Machine-learning estimates, not calculations

compound  system  theory  pair binding energy ((Ba(Ga)-Beᵢ) (q = +1) from Ba(Ga) (q = -1) + Beᵢ (q = +2), positive = bound) [eV]
β-Ga₂O₃  Beᵢ–Ba(Ga) pair  ML-estimated DFT-HSE06  1.19